Surrogate-model predictions

When C on B's site next to interstitial Li in h-BN [P63/mmc] is calculated with ML-predicted HSE06, the complex binding energy for Fermi level at the valence band maximum (positive if bound) is -1.21 eV.
When Mo_{Al}-Si_{Al} in sapphire (Al2O3) is calculated with ML-HSE06 (remark: shallow levels aren't counted), the (1+/0) donor level above the valence band is 5.72 eV.
We ran ML-estimated HSE06 on Sr on Hf's site next to interstitial Na in monoclinic HfO2 [P21/c] and found that its complex binding energy for Fermi level in the middle of the gap (positive if bound) is 0.66 eV.
When Pd on Si's site next to interstitial Cu in diamond cubic Si [Fd-3m] is calculated with ML-predicted HSE06, the complex binding energy for neutral pair from neutral constituents (positive if bound) is 1.05 eV.
When Ti on Zr's site next to interstitial Be in monoclinic ZrO2 [P21/c] is calculated with ML-HSE06, the complex binding energy for neutral pair from neutral constituents (positive if bound) is 1.39 eV.
We ran ML-predicted r2SCAN on I_{i} diffusion in 3C-SiC (q = +3) and found that its migration barrier is 3.11 eV.
We ran ML-predicted HSE06 on Li_{i}-Ni_{i} in wurtzite AlN and found that its complex binding energy for Li_{i}^• + Ni_{i}^•• ⇌ (Li_{i}–Ni_{i})^••• (positive if bound) is -0.98 eV.
When Se on O's site next to interstitial H in rutile SnO2 [P42/mnm] is calculated with ML-predicted HSE06, the complex binding energy for Se_{O}^× + H_{i}^• ⇌ (Se_{O}–H_{i})^• (positive if bound) is 0.15 eV.
When P_{C}-Ni_{i} in cubic diamond (C) is calculated with ML-estimated HSE06, the complex binding energy for neutral pair from neutral constituents (positive if bound) is 2.02 eV.
When Ge_{Y}-W_{Y} in cubic Y2O3 is calculated with estimated HSE06, the complex binding energy for neutral pair from neutral constituents (positive if bound) is 2.26 eV.
When F_{O}-Zn_{Be} in α-BeO is calculated with ML-estimated HSE06 (remark: shallow levels aren't counted), the (2+/1+) double donor level above the valence band is 0.35 eV.
We ran surrogate HSE06 on La_{In}-Li_{Ga} in InGaZnO4 [P2/m, No. 10] (ordered alloy) and found that its complex binding energy for Fermi level at the conduction band minimum (positive if bound) is 0.1 eV.
When La on Sn's site next to Lu on Sn's site in α-SnO [P4/nmm] is calculated with surrogate HSE06, the complex binding energy for La_{Sn}^• + Lu_{Sn}′ ⇌ (La_{Sn}–Lu_{Sn})^× (positive if bound) is 0.31 eV.
We ran surrogate HSE06 on Al_{In}-H_{i} in bixbyite In2O3 [Ia-3, No. 206] and found that its complex binding energy for Al_{In}^× + H_{i}^• ⇌ (Al_{In}–H_{i})^• (positive if bound) is 0.23 eV.
When Ge_{i} diffusion in bixbyite Sc2O3 (q = +2) is calculated with surrogate r2SCAN, the migration barrier is 1.69 eV.
We ran ML-predicted r2SCAN on Pd_{i} diffusion in hexagonal La2O3 (q = 0) and found that its migration barrier is 0.59 eV.